Calculated results with some random noise added

Q: What does approximate HSE06 give for an O atom at an interstitial site beside Si substituting for Hf in HfO2 [Pca21] (remark: some electrons of Si_Hf–O_i(-4) may be the host's own)?
A: The charge-conserving binding energy for Si_Hf(-2) + O_i(-2) → Si_Hf–O_i(-4) is 0.07 eV.

Task: estimate the approximate HSE06 result for tin on the silicon site next to a V_Si vacancy in c-Si.
Answer: binding energy for all-neutral constituents 0.93 eV

Task: estimate the approximate HSE06 result for Be on Al's site next to Ge on Al's site in wurtzite AlN.
Answer: binding energy (positive if they attract) (Be_Al(-1) + Ge_Al(+1) → Be_Al–Ge_Al(0)) 0.22 eV

Task: estimate the approximate r2SCAN result for vacancy-mediated Zn_Ga (V_Ga partner) in charge state -4 in zinc-blende GaAs (remark: The guest and the vacancy have formal charges of one sign, so they may repel, and be kept together only by the definition).
Answer: migration barrier (in all three dimensions) 1.61 eV

Q: What does approximate HSE06 give for an oxygen atom occupying a nitrogen site next to a scandium atom occupying a gallium site in α-GaN?
A: The equilibrium binding energy at the conduction band's bottom is 0.19 eV.

Task: estimate the approximate HSE06 result for B on N's site next to Mg on B's site in h-BN [P63/mmc] (remark: B_N–Mg_B(+3) may not be converged).
Answer: position of the +3/+2 level above the VBM 0.88 eV

Q: What does approximate HSE06 give for the +5 state of P interstitial in ZrSiO4 (zircon-type) (remark: r2SCAN's barrier changed by -0.30 eV from the smaller supercell to the larger, so it may not be converged in the cell's size; In r2SCAN a form with the displaced host atom further from the guest, or the host further rearranged, lies up to 0.6 eV below the lowest compact form)?
A: The energy barrier for diffusion (excluding formation) (along [0 0 1]) is 1.75 eV.

Task: estimate the approximate HSE06 result for the Ta_Hf-H_i complex in Hf0.5Zr0.5O2 in hafnia's polar orthorhombic form, with Hf and Zr in alternate (001) planes (remark: some electrons of Ta_Hf–H_i(-6) may be the host's own; Ta_Hf–H_i(-6) may not be converged; the host may rearrange around Ta_Hf–H_i(-6); Ta_Hf(-5) may not be converged).
Answer: binding energy (attraction positive) for Ta_Hf(-5) + H_i(-1) → Ta_Hf–H_i(-6) 0.02 eV

Task: estimate the approximate HSE06 result for the P monovacancy with the S_P substitutional defect as its nearest neighbour in zinc-blende InP (remark: the host may rearrange around S_P–v_P(0)).
Answer: +2/0 ionization level above the VBM 0.61 eV

Q: What does approximate HSE06 give for a vacant oxygen site next to a V_O vacancy in anatase TiO2 [I41/amd]?
A: The binding energy for all-neutral constituents is 0 eV.

Task: estimate the approximate HSE06 result for P at a site normally held by Te adjacent to the P_Te substitutional defect in sphalerite ZnTe.
Answer: binding energy (positive if they attract) (P_Te(-1) + P_Te(-1) + 2 h⁺ → P_Te–P_Te(0)) 0.2 eV

Q: What does approximate HSE06 give for a complex of the C vacancy and a missing C atom in 3C-SiC?
A: The +2/+1 level, VBM-referenced is 1.36 eV.

Task: estimate the approximate HSE06 result for interstitial Si with charge 0 in C [Fd-3m] (diamond-cubic, unpaired electrons: 2) (remark: If the spin changes on the way, to 0 unpaired electrons, the barrier in r2SCAN could be as low as 4.75 eV; If the spin changes on the way, to 0 unpaired electrons, the barrier in HSE06 could be as low as 4.83 eV, or lower if opposite spins part).
Answer: rate-limiting migration barrier (in all three dimensions) 6.8 eV

Task: estimate the approximate HSE06 result for Li at a site normally held by Ga as a nearest neighbour of one Zr atom in place of a host Ga atom in β-Ga2O3.
Answer: binding energy (positive if they attract) (Li_Ga(0) + Zr_Ga(+1) → Li_Ga–Zr_Ga(+1)) 0.2 eV

Q: What does approximate HSE06 give for a nearest-neighbor pair of substitutional O on the P sublattice and O substituting for P in zinc-blende GaP (remark: the host may rearrange around O_P–O_P(0))?
A: The E(+2/0) − E_VBM is 0.58 eV.

Task: estimate the approximate HSE06 result for B migration by the interstitial mechanism in WS2 [P63/mmc] (bulk 2H, charge -1).
Answer: migration enthalpy (within the (0 0 1) plane) 2.19 eV

Q: What does approximate r2SCAN give for interstitial W in the +6 charge state in hexagonal La2O3?
A: The migration energy (within the (0 0 1) plane) is 1.99 eV.

Task: estimate the approximate HSE06 result for the 1NN complex of substitutional Al on the Si site with C substituting for N in β-Si3N4.
Answer: pair binding energy at total charge +1 -0.08 eV

Task: estimate the approximate HSE06 result for N at an O site paired with a missing O atom in rhombohedral LaAlO3.
Answer: +1/0 level, VBM-referenced 3.92 eV

Q: What does approximate HSE06 give for F at a site normally held by O next to the Si_Zn substitutional defect in zincite (ZnO) (remark: F_O–Si_Zn(+1) has rearranged away from the named sites; at or just beyond a band edge in HSE06)?
A: The transition level above valence band (+3/+1) is 2.69 eV.

Q: What does approximate HSE06 give for Sr on Zr's site next to Ta on Zr's site in monoclinic ZrO2?
A: The binding energy of the pair in charge state -2 is 0.12 eV.

Q: What does approximate HSE06 give for mobile interstitial N in the -1 charge state in garnet Y3Al5O12?
A: The energy barrier for diffusion (excluding formation) (along [1 1 -1]) is 1.26 eV.

Task: estimate the approximate HSE06 result for Al on Si's site next to S on O's site in α-quartz SiO2.
Answer: binding energy (Fermi level at the conduction band's bottom) 0.1 eV

Q: What does approximate HSE06 give for Mg on Ti's site in antiferrodistortive SrTiO3 (remark: sensitive to the host's soft mode; the perfect host can distort, which the reference lacks; the host may rearrange around Mg_Ti(0))?
A: The 0/-2 thermodynamic level (from VBM) is 1.05 eV.

Task: estimate the approximate HSE06 result for B at a site normally held by Mg paired with a vacancy left by a missing O atom at nearest-neighbour distance in rock-salt MgO (remark: B_Mg–v_O can rearrange into a lower defect).
Answer: energy gain upon B_Mg(+1) + v_O(+1) → B_Mg–v_O(+2) 0.19 eV

Task: estimate the approximate HSE06 result for the nearest-neighbour pair of substitutional C on the O site and the Cu interstitial in α-Al2O3 (remark: the host may rearrange around C_O–Cu_i(+3); a level of C_O–Cu_i may be missing).
Answer: thermodynamic +3/+1 level above the valence band 1.68 eV

Q: What does approximate HSE06 give for N on O's site next to interstitial F in cubic In2O3 (remark: N_O–F_i can rearrange into a lower defect; F_i can rearrange into a lower defect)?
A: The association energy for N_O(0) + F_i(-1) → N_O–F_i(-1) is -0.13 eV.